Fm-3m Al(111) on Pm-3m SrTiO3(110), fit 2 / ML-r2SCAN+rVV10 / shortest interfacial contact distance: 1.80 angstrom
trigonal Ge2Sb2Te5(0001) covered by hexagonal YSi2(10-10) / ML-r2SCAN+rVV10 / shortest interfacial contact distance: 3.04 angstrom
hexagonal InN(0001)B covered by tetragonal HfSiS(001), coincidence cell 3 / ML-r2SCAN+rVV10 / shortest interfacial contact distance: 1.91 angstrom
cubic Cu3TaS4(110) covered by cubic Mg2Ge(110) / ML-r2SCAN+rVV10 / shortest interfacial contact distance: 2.35 angstrom
tetragonal Sr3SiO5(110) covered by orthorhombic ScAlN2(010) [wurtzite (10-10)] / ML-r2SCAN+rVV10 / shortest interfacial contact distance: 2.04 angstrom
tetragonal CdSiAs2(110) covered by bct In(101) / ML-r2SCAN+rVV10 / shortest interfacial contact distance: 2.68 angstrom
trigonal Sb2Te(0001) covered by tetragonal TiAl3(001) / ML-r2SCAN+rVV10 / shortest interfacial contact distance: 2.68 angstrom
cubic Cu3VS4(110) covered by trigonal MgO2H2(0001) / ML-r2SCAN+rVV10 / shortest interfacial contact distance: 1.89 angstrom